Estimates for ideal, clean interfaces

compound  theory  remark  interfacial work of separation [J/m^2]
interface between Pb(001) and O-ended delafossite-structured PtCoO<sub>2</sub>(0001)  ML-estimated r2SCAN+rVV10  this method has passed no lab check, and failed one on pairs that react  2.27
I4/mcm Zr2Ni(110) on Pm-3m SrMg(111)  ML-estimated r2SCAN+rVV10  -  2.14
Fd-3m ZrMo2(111) on Pm-3m YAg(111)  ML-estimated r2SCAN+rVV10  -  3.9
rhombohedral NaErS<sub>2</sub>(10-14)/hexagonal MoSe<sub>2</sub>(0001) stack  ML-estimated r2SCAN+rVV10  -  0.32